ML estimates for possibly hypothetical materials

ML-r2SCAN meta-GGA predicts that F₇SmZr in P2₁ has an electronic dielectric constant of 2.20. ML-r2SCAN meta-GGA gives NbO₂₀P₄Ta₃ in Pm a r2SCAN high-frequency relative permittivity of 3.39.